Predictions of a model fitted to DFT for materials that may not exist:

ScNiRhIn [Cc] by ML-r2SCAN => magnetisation 0.042 T
Pd₃ScZr [C2/m, no. 12] by ML-r2SCAN => reflectance (650 nm) 45.6 %
AsCdPSi [Cc, no. 9], arsenic on the silicon site (As_Si) by ML-r2SCAN with HSE06 band edges (remark: further charges may be stable) => transition level below conduction band (+1/0) 0.55 eV
Bi₂SbSr [C2/m, no. 12] by ML-r2SCAN+rVV10 => states at Fermi level with spin-orbit coupling 0.387 per eV per atom
BaO₂Se₂SrZn₂ [P3m1, no. 156], substitutional vanadium on the strontium site by ML-HSE06 (remark: further charges may be stable) => transition level below conduction band (+1/0) 1.03 eV
Al₄Si₂Sr [Cmmm, no. 65] by ML-r2SCAN => mean interband ε2 from 800 to 2500 nm 37.3
TiZnZr₂ [P4/mmm, no. 123] by ML-r2SCAN => rms Fermi velocity 2.78 ×10⁵ m/s
AgSe₄YZr [Imma, no. 74] by ML-r2SCAN and r2SCAN+rVV10 => highest polar longitudinal frequency 249 cm-1